Throughout this document, values are a machine-learned model's estimates of what the named functional would produce, not calculations or measurements. Some random noise has been added.

The surrogate HSE functional places the E_bind (positive means attraction) for neutral defects for Si on Sc's site next to Ti on Sc's site in cubic Sc2O3 (Ia-3) at 0.7 eV.
With the surrogate HSE functional, the binding energy Eb (neutral pair from neutral constituents, positive means attraction) for the (S_Se + Si_Se) complex in 2H-WSe₂ works out to 0.1 eV.
We report the surrogate HSE binding energy (positive if they attract) (between neutral defects) for Se incorporated on the P sublattice adjacent to W incorporated on the In sublattice (Se_P–W_In) in zinc-blende indium(III) phosphide as -0.11 eV.
The binding energy (positive if they attract) (between neutral defects) that surrogate HSE assigns to the Fe_Ti-Ta_i associate in anatase titania is about 4.3 eV.
With exchange and correlation described by surrogate HSE, the binding energy (positive if they attract) (between neutral defects) for the Znᵢ–Sb(Se) center in 2H-tungsten(IV) selenide (P6₃/mmc, No. 194) is 1.4 eV.
The surrogate HSE data give the binding energy (positive if they attract) (between neutral defects) for a Ca-on-Si substitution adjacent to S in an interstitial position (Ca_Si–Sᵢ) in β-trisilicon tetranitride (P6₃/m, No. 176) as 2.79 eV.
The table lists the surrogate HSE binding energy of the complex (positive if bound) for neutral defects for In on Zn's site next to Nb on Zn's site in wurtzite ZnO (P63mc) as about -0.1 eV.
Turning to In on B's site next to interstitial Mo in BN (F-43m), the surrogate HSE binding energy (energy cost of separating the pair) for neutral pair from neutral constituents amounts to 1.2 eV.
System: Fe_i–Fe_i in m-HfO2; functional: surrogate HSE; binding energy Eb (energy cost of separating the pair) for neutral pair from neutral constituents: 1.0 eV.
Within the surrogate HSE approximation, the pairing energy (neutral defects, positive means attraction) for the boron-nickel pair (B_{i}–Ni_{i}) in ZnSe takes the value 2.1 eV.
Within surrogate HSE, the binding energy (positive if they attract) (between neutral defects) for a titanium interstitial defect paired with a boron interstitial defect (Ti(i)–B(i)) in cubic CaF2 (Fm-3m) comes to 1.65 eV.
Applied to Br on N's site next to Ge on Si's site in beta-Si3N4 (P63/m), surrogate HSE gives the E_bind (neutral defects, positive = bound) as 1.4 eV.
Surrogate HSE binding energy of the complex (energy released on pairing) for neutral pair from neutral constituents for Ca(Zn)–Li(i) in cubic ZnS: 0.48 eV.
The table lists the surrogate HSE binding energy (positive if they attract) (between neutral defects) for a nearest-neighbor Ni_i–C_O pair in θ-aluminium oxide as 4.13 eV.
